{"compound": "monoclinic Pb3Bi(PO4)3(110) surface", "space_group": "Cc", "method": "ML-DFT-r2SCAN", "E_surf [J/m²]": 0.51}
{"compound": "Na3InHfSiO4(PO4)2", "space_group": "P-1", "system": "(212) surface", "method": "ML-DFT-r2SCAN", "E_surf [J/m²]": 0.89}
{"compound": "monoclinic Mo9O23F8(110) surface", "space_group": "Pc", "method": "ML-r2SCAN+U+rVV10", "E_surf [J/m²]": 0.35}
{"compound": "orthorhombic K4GeSe4(100) surface", "space_group": "Pnma", "method": "ML-r2SCAN+rVV10", "E_surf [J/m²]": 0.30}
{"compound": "orthorhombic Ni5Ir2Ga(111) surface", "space_group": "Fmmm", "method": "ML-DFT-r2SCAN", "E_surf [J/m²]": 2.20}
{"compound": "monoclinic CuGaGe(101) surface", "space_group": "P21/m", "method": "ML-DFT-r2SCAN", "E_surf [J/m²]": 0.69}
{"compound": "Fe6Ga2Al", "space_group": "C2/m", "system": "(10-2) surface", "method": "ML-DFT-r2SCAN", "E_surf [J/m²]": 1.86}
{"compound": "tetragonal BaCu8P4(350) surface", "space_group": "I4/m", "method": "ML-DFT-r2SCAN", "E_surf [J/m²]": 0.83}